Machine-learning estimates, not calculations

ML-hybrid DFT (HSE06) predicts that a pair made of a substitutional beryllium impurity and a manganese interstitial in silicon has a binding energy (positive if they attract) (between neutral defects) of 3.47 eV. estimated hybrid DFT (HSE06) predicts that a pair made of zirconium replacing aluminum and an aluminum interstitial in aluminum nitride has a binding energy (positive if they attract) (Zr_Al(0) + Al_i(-1) → Zr_Al–Al_i(-1)) of 2.1 eV. estimated hybrid DFT (HSE06) gives O on N's site next to Ta on Si's site in β-Si3N4 (P63/m) a binding energy (positive if they attract) (O_N(+1) + Ta_Si(+1) → O_N–Ta_Si(+2)) of -0.44 eV. surrogate hybrid DFT (HSE06) predicts that Na on Si's site next to P on Zr's site in ZrSiO4 (I41/amd) has a binding energy (positive if they attract) (Na_Si(0) + P_Zr(+1) → Na_Si–P_Zr(+1)) of 1.72 eV. ML-estimated hybrid DFT (HSE06) predicts that a pair made of an arsenic-on-gallium antisite and tungsten replacing gallium in gallium arsenide has a binding energy (positive if they attract) (As_Ga(0) + W_Ga(+1) → As_Ga–W_Ga(+1)) of 0.37 eV. ML-hybrid DFT (HSE06) gives a pair made of a vacancy on the aluminum sublattice and a beryllium interstitial in α-alumina (R-3c, rhombohedral) a binding energy (positive if they attract) (v_Al(-3) + Be_i(+2) → v_Al–Be_i(-1)) of 4.32 eV. ML-predicted hybrid DFT (HSE06) gives a pair made of magnesium replacing silicon and a silicon-on-oxygen antisite in α-quartz silica a binding energy (positive if they attract) (Fermi level at the conduction band's bottom) of -2.1 eV. estimated hybrid DFT (HSE06) gives a pair made of a vacancy on the gallium sublattice and a sodium interstitial in monoclinic IGZO (P2/m, monoclinic) (ordered alloy phase) a binding energy (positive if they attract) (between neutral defects) of 2.53 eV.